Approximate values from a learned model for materials that may not exist.

ML-r2SCAN meta-GGA predicts that N in the Co matrix (T = 550 K) has a GB segregation free energy of -0.64 eV.
ML-r2SCAN meta-GGA predicts that I in Co at 800 K has a GB segregation free energy of -1.25 eV.
ML-r2SCAN meta-GGA predicts that Pb in the Pd matrix (T = 600 K) has a GB segregation free energy of -0.34 eV.
ML-r2SCAN meta-GGA gives Mn in the Cu matrix (T = 700 K) a GB segregation free energy of -0.23 eV.
ML-r2SCAN meta-GGA gives Re in the Cu matrix (T = 750 K) a GB segregation free energy of -0.26 eV.
ML-r2SCAN meta-GGA predicts that O in the Co matrix (T = 550 K) has a GB segregation free energy of -1.04 eV.
ML-r2SCAN meta-GGA predicts that W in Al at 800 K has a GB segregation free energy of -0.35 eV.
ML-r2SCAN meta-GGA predicts that O solute in hcp Co at 850 K has a GB segregation free energy of -0.85 eV.
ML-r2SCAN meta-GGA gives I in the Ta matrix (T = 500 K) a GB segregation free energy of -1.26 eV.
ML-r2SCAN meta-GGA gives Sc in the W matrix (T = 400 K) a GB segregation free energy of -0.82 eV.
ML-r2SCAN meta-GGA gives Sb in the Cu matrix (T = 650 K) a GB segregation free energy of -0.72 eV.
ML-r2SCAN meta-GGA gives Sr in the Ir matrix (T = 600 K) a GB segregation free energy of -2.29 eV.
ML-r2SCAN meta-GGA gives P in the Cu matrix (T = 700 K) a GB segregation free energy of -0.85 eV.
ML-r2SCAN meta-GGA gives Ni in the Ta matrix (T = 600 K) a GB segregation free energy of -1.31 eV.
ML-r2SCAN meta-GGA gives O in the Ti matrix (T = 600 K) a GB segregation free energy of -0.09 eV.
ML-r2SCAN meta-GGA predicts that N in Co at 450 K has a GB segregation free energy of -0.68 eV.
ML-r2SCAN meta-GGA predicts that Sr in Mo at 750 K has a GB segregation free energy of -2.22 eV.
ML-r2SCAN meta-GGA predicts that Li in the Mo matrix (T = 650 K) has a GB segregation free energy of -0.58 eV.
ML-r2SCAN meta-GGA predicts that S in the Cu matrix (T = 700 K) has a GB segregation free energy of -0.96 eV.
ML-r2SCAN meta-GGA gives Bi in the Cu matrix (T = 500 K) a GB segregation free energy of -1.04 eV.
ML-r2SCAN meta-GGA gives Tc in Cu at 900 K a GB segregation free energy of -0.29 eV.
ML-r2SCAN meta-GGA predicts that Re in the Ti matrix (T = 700 K) has a GB segregation free energy of -0.44 eV.
ML-r2SCAN meta-GGA gives F in the Cu matrix (T = 400 K) a GB segregation free energy of -1.01 eV.
ML-r2SCAN meta-GGA gives Na in the Ag matrix (T = 400 K) a GB segregation free energy of -0.30 eV.
ML-r2SCAN meta-GGA gives Re in the W matrix (T = 600 K) a GB segregation free energy of -0.57 eV.
ML-r2SCAN meta-GGA predicts that Tc in the Cu matrix (T = 750 K) has a GB segregation free energy of -0.29 eV.
ML-r2SCAN meta-GGA predicts that Sb in the Cu matrix (T = 900 K) has a GB segregation free energy of -0.70 eV.
ML-r2SCAN meta-GGA gives Y in the Ir matrix (T = 900 K) a GB segregation free energy of -1.43 eV.
ML-r2SCAN meta-GGA predicts that La in Al at 850 K has a GB segregation free energy of -1.79 eV.
ML-r2SCAN meta-GGA gives Hf in the Ag matrix (T = 700 K) a GB segregation free energy of -0.08 eV.
ML-r2SCAN meta-GGA gives C in the Ni matrix (T = 900 K) a GB segregation free energy of -0.79 eV.
ML-r2SCAN meta-GGA gives Bi in the Ti matrix (T = 600 K) a GB segregation free energy of -0.38 eV.